Rough figures, taken from calculations and perturbed at random.

Entry for 1L-SnSe2 supported on Ti (10-10) (remark: the sheet didn't stay whole; this method failed a lab check: a barrier's change between two contacts, against spectra): approximate r2SCAN+rVV10 with HSE06 band edges electron barrier height = 0.90 eV.
The electron barrier height shift that approximate HSE06 + SOC assigns to substitutional S on Ge site 3 of plane 2, with 2 Ge and 2 Si nearest neighbors, in wide sample 1 of an amorphous Ti0.50(Si,Ge)0.50 contact to Si0.5Ge0.5 is -0.24 eV.
For a system consisting of the hexagonal MoTe2 (0001)/orthorhombic Al2TiO5 (010) heterointerface, the approximate r2SCAN+rVV10 with HSE06 band edges conduction band offset (MoTe2 relative to Al2TiO5) is about 0.17 eV.
Going by approximate r2SCAN, the ΔE (substituting for Ga in GaSb atomic layer 2, relative to the main interface site) for interfacial Ga-site Sc in the InAs/GaSb(001) heterostructure (areal density 1.33 × 10¹⁴ cm⁻²) should be about 0.02 eV.
Note on diffusion of Rh-site Pd via Rh vacancies in fcc rhodium (Fm-3m): solute-vacancy binding energy (positive = attractive) with approximate r2SCAN is 0.15 eV.
For S dissolved in Ir at 650 K, the approximate r2SCAN E_seg,min is about -2.11 eV.
For Cd dissolved in Pd at 650 K, the GB segregation free energy expected from approximate r2SCAN is -0.1 eV.
Applied to TiSi2 (010) [Fddd] on rhombohedral InGaZnO4 (11-20) (remark: this method failed a lab check: a barrier's change between two metals on one substrate), approximate r2SCAN+rVV10 with HSE06 band edges gives the electron barrier height as 0.05 eV.
The approximate r2SCAN prediction for the E(2-/3-) - E_VBM of C on As's site next to a vacancy of B in cubic BAs (F-43m) is 1.30 eV.
[approximate HSE06] The ΔE_seg (Si0.5Ge0.5 bulk → interface) for boron occupying Ge or Si lattice sites at the interface of Si0.5Ge0.5 on (111)-oriented silicon (areal density 1.95 × 10¹⁴ cm⁻²) (remark: the alloy is an ordered stand-in) is about 0.08 eV.
For a complex of a Sn substitutional on Si and a vacancy on the Si sublattice in alpha-quartz silica (remark: Sn_Si–v_Si(-4) may not be converged; Sn_Si–v_Si can rearrange into a lower defect), we find the approximate HSE06 metastable E_CBM - E(3-/4-) to be about 2.1 eV.
The short answer is that the approximate r2SCAN ΔE_seg (GaAs bulk → interface) for substitutional Ge on the Al or Ga site at the Al0.5Ga0.5As/GaAs(001) heterointerface (areal density 1.56 × 10¹⁴ cm⁻²) is -0.04 eV.
Checked the approximate r2SCAN with HSE06 band edges hole barrier height for Ta3Sb on AlGaN2(0001) (remark: this method failed its lab check) and got 2.4 eV.
If you need the impurity energy at the interface relative to the Ge interior for Sn_Ge or Sn_Si at the Ge/Si(110) interface (areal density 1.59 × 10¹⁴ cm⁻²), approximate r2SCAN gives 0.01 eV.
Evaluating the electron barrier height shift for C_i in the a-Ti0.33(Si,Ge)0.67 layer of a contact to Si0.5Ge0.5 (site 2, coordination shell of 1 Ti, sample #4) with approximate HSE06 + SOC gives about 0.01 eV.
The upper bound to the energy barrier for migration in three dimensions obtained with approximate r2SCAN for diffusion of Al-site Zr via Al vacancies in θ-alumina (C2/m, -2 charge state) is 3.53 eV.
